Estimated by a model fitted to DFT

Task: estimate the ML-estimated r²SCAN+rVV10 result for TaGe<sub>2</sub>(0001) [P6<sub>2</sub>22] on AlSb(111)B [F-43m] (remark: this method failed a lab check: work of separation).
Answer: interface separation energy 1.52 J m⁻²

Q: What does ML-estimated r²SCAN+rVV10 give for Ag(111) [Fm-3m] on CsPbBr<sub>3</sub>(100) [Pm-3m] (remark: this method failed a lab check: work of separation)?
A: The interface separation energy is 0.59 J m⁻².

Q: What does ML-estimated r²SCAN+rVV10 give for the interface between CoAl(110) and HfN(001) (remark: this method has passed no lab check, and failed one on pairs that react)?
A: The work of interfacial separation per unit area is 3.13 J m⁻².

Q: What does ML-estimated r²SCAN+rVV10 give for HfMo<sub>2</sub>(110) [Fd-3m] on Cs<sub>2</sub>TeCl<sub>6</sub>(110) [Fm-3m] (remark: this method failed a lab check: work of separation)?
A: The interface separation energy is 2.21 J m⁻².